At the ML-HSE06+D3 level, Mg3S4 (P21/c) shows a formation energy of -1.31 eV per atom. According to ML-r²SCAN with HSE06's shift, a-Al–Hf–O–N (19.4 at.% Al, 19.4 at.% Hf, 47.7 at.% O and 13.5 at.% N) (remark: a learned potential made the glass; this method failed a lab check) has a predicted Tauc gap of 4.24 eV. At the ML-r2SCAN level, SrMg2P2 (P-3m1) shows a bulk modulus of 58 GPa. At the ML-r²SCAN+rVV10 and HSE06 level, Cs2Mn3Se4 (Ibam) shows an electronic permittivity of 4.59. At the ML model of a dielectric-dependent hybrid+SOC level, the junction between β-Ga2O3 and β-Al0.25In0.5Ga1.25O3, coherently strained to (010)-oriented β-Al0.5Ga1.5O3 (remark: this method failed a lab check) shows a hole barrier from the first layer into the second of -0.20 eV. According to ML-r2SCAN, Rb3YLa2O6 (Cc) has a formation energy of -2.84 eV per atom. According to ML-r²SCAN with hybrid band edges, 4H-SiC with an amorphous Hf0.7Be0.3O1.7 overlayer (remark: a learned potential made the glass; this method failed a lab check) has an electron barrier of 1.06 eV. According to ML-r2SCAN, Ta3Mn3Bi2O15 (Amm2) has a hole mass of 3.8 m_e. According to ML-r2SCAN, NiCr2GeO6 (R3) has an electron effective mass of 3.5 electron masses. According to ML-r²SCAN+rVV10, the (110) surface plane of Ag2Mg3Te4 (P-43m) has a surface energy of 0.43 J/m². According to ML-r²SCAN+rVV10, a-GeTeSe (atomic ratio Ge:Te:Se = 12:29:59) (remark: a learned potential made the glass) has a Young's modulus of 15.4 GPa. At the ML-HSE06 level, a-Ge–Mg–Ta–O (24.3 at.% Ge, 11 at.% Mg, 1.5 at.% Ta and 63.2 at.% O) (remark: a learned potential made the glass) shows a predicted gap with tail states of 4.58 eV.